Machine-learning estimates, not calculations

m-ZrO2, nearest-neighbour pair of one Ca atom in place of a host Zr atom and Ba occupying one Zr site by ML-predicted HSE06 → binding energy of the -4 complex -0.45 eV
HfZrO4 (space group Pc), nearest-neighbor pair of substitutional tungsten on the hafnium sublattice and boron replacing a hafnium atom, an ordered alloy by ML-estimated HSE06 → binding energy of the neutral pair 2.89 eV
α-quartz SiO2, F in place of one O atom next to S substituting for O by estimated HSE06 → binding energy (positive if they attract) (F_O(-1) + S_O(0) → F_O–S_O(-1)) 0.72 eV
4H-SiC, complex of Ga substituting for C and Sc at a Si site by ML-predicted HSE06 → pair binding energy at total charge -2 -0.82 eV
monoclinic HfO2, substitutional P on the O site adjacent to one Sn atom in place of a host Hf atom by surrogate HSE06 → binding energy with pair and constituents neutral 0.69 eV
alpha-GaN, Cl on N's site next to Ge on Ga's site by ML-predicted HSE06 → charge-conserving binding energy for Cl_N(0) + Ge_Ga(+1) → Cl_N–Ge_Ga(+1) 0.55 eV
hexagonal La2O3 (space group P-3m1), Ga occupying one La site next to Be on the La sublattice by ML-estimated HSE06 (remark: shallow levels aren't counted) → transition level for -1/-3 relative to the VBM 4.41 eV
alpha-quartz GeO₂, complex of a Ge vacancy and vanadium in an interstitial position by ML-estimated HSE (remark: shallow levels aren't counted) → transition level above valence band (-1/-2) 4.35 eV
cubic AlAs, first-neighbour pair formed by Na at a site normally held by Al and Na on the Al sublattice by ML-HSE06 (remark: shallow levels aren't counted) → distance of the 0/-1 level below the conduction band 1.44 eV
zinc-blende GaAs, oxygen on the arsenic site paired with oxygen in place of one arsenic atom by surrogate HSE06 → binding energy (positive if they attract) (Fermi level at the valence band's top) 0.16 eV
orthorhombic NiSi, Te_Ni–V_Ni complex by ML-estimated r2SCAN → long-range migration barrier 2.48 eV
Y2O3 (space group Ia-3), Cl migration by the vacancy mechanism, bixbyite, on O's site, paired with a vacancy of O, charge +1 by ML-r2SCAN → migration barrier 2.51 eV